Within ML-r2SCAN+rVV10, AgAuTeSe3 in P2_1/m is found to have a bulk modulus B of 35.2 GPa.

Cu2PtAl in F-43m was studied in ML-DFT (r2SCAN), where its plasma frequency equals 8.25 eV.

Within ML-DFT (r2SCAN), the HfC/3C-SiC (100) metal-semiconductor junction is found to have a specific interfacial energy of 2.60 J m-2.

Within an ML model of the study of a defect (r2SCAN, against HSE06's band edges, with one trapped carrier's self-interaction removed), P on S's site in K2ThBe2Zn2Te3S4 in P2/m (remark: further charges may be stable) is found to have a ΔEf of the defect at midgap under optimal growth conditions for its formation of 0.68 eV.

A fluorine dopant on an oxygen site (F(O)) in Ca2PtSnO6 in P2_1/c was studied in ML-r2SCAN with HSE06 band edges (remark: further charges may be stable), where its transition level ε(1+/0) measured from the VBM equals 1.89 eV.

Within ML-r2SCAN+rVV10, the (010) surface of Ac3InSe6 in Cmc2_1 is found to have a surface energy per unit area of 0.71 J m-2.

A sulfur-site vacancy (V(S)) in NaLiS3 in P-1 was studied in ML-r2SCAN with HSE06 band edges (remark: further charges may be stable), where its transition level ε(1+/0) measured from the VBM equals 0.25 eV.

arsenene monolayer supported on Td-WTe2 was studied in ML-r2SCAN+rVV10 with HSE06 band edges (remark: this method failed a lab check), where its barrier height ΦBn equals 1.18 eV.

The (102) surface of KPt3Ge in P4mm was studied in ML-RPBE, where its Cl adsorption energy (RPBE) equals -1.28 eV.

FeZrF7 in P21/c was studied in ML-r2SCAN+U, where its bulk modulus B equals 64 GPa.

TiAu4Zn in C2/m was studied in ML-DFT (r2SCAN), where its shear elastic modulus equals 40.1 GPa.

Ra2MgWO6 in Fm-3m was studied in ML-hybrid DFT (HSE06), where its ε_inf equals 4.10.